According to ML-r2SCAN with hybrid band edges, amorphous Si0.9Hf0.1O2 on InAs (remark: a learned potential made the glass; this method failed a lab check) has a conduction band discontinuity (barrier for electrons) of 5.11 eV. According to ML-r2SCAN, a single silver impurity atom in Ru (P6_3/mmc) has a solution enthalpy referenced to the pure solute element of 2.03 eV. According to ML-r2SCAN, the CdK2SiTe4(101) surface (I-42m) has an ionisation energy of 4.39 eV. At the ML-r2SCAN with hybrid band edges level, amorphous Y0.6Si0.4O1.7 on Ge (remark: a learned potential made the glass; this method failed a lab check) shows a conduction band discontinuity (barrier for electrons) of 3.23 eV. At the ML-r2SCAN+rVV10 level, GaRb2KI4 (P2/m) shows a mh of 3.7 m_e. At the ML-HSE06 level, Bi2Te2S (Immm) shows a predicted energy gap of 0.50 eV. At the ML-r2SCAN+rVV10 level, a-Al0.49Hf0.18Si0.18Ta0.15Ox (remark: a learned potential made the glass) shows an elastic modulus of 120 GPa. According to ML-r2SCAN with HSE06 band edges, Rh_P in ZnSiAsP (I2_12_12_1) (remark: further charges may be stable) has a (0/−) CTL above the VBM of 0.99 eV. According to ML-r2SCAN+rVV10, Au3CuZn2TiBa2 (R3m) has a bulk modulus K of 61 GPa. According to ML-r2SCAN, PbIn2S4 (Pnma) (temperature: 300) has a mean κ_lat at room temperature with no phonon–isotope scattering (r2SCAN phonon BTE) of 0.80 W/m·K. According to ML-r2SCAN, the ZnPt2Pd9(112) surface (P4/mmm) has a surface energy σ of 1.59 J/m². According to ML-r2SCAN, V3Cd4KO12 (Cc) has a mh of 4.7 m_e.